Estimates, from a fitted model

For each compound: ML-estimated melting point [K]; ML-estimated isotropic shear modulus [GPa]; ML-estimated Debye temperature Θ_D [K]; ML-estimated formation enthalpy [eV atom⁻¹]
SmBi2, 1365, 23.4, 158, -0.76
Eu3PBr3, 1285, 18.0, 186, -2.1
Ce2ScSnTe5Se2, 1372, 22.7, 195, -1.3
EuSnSiSe4, 1137, 17.2, 189, -1.0
SrNi4Ge2, 1352, 42.9, 300, -0.44
LaCe26Al9Cu8, 884, 17.8, 173, -0.29
Y3As, 1874, 35.3, 273, -0.9
TiCr2Sn, 1580, 62, 380, -0.18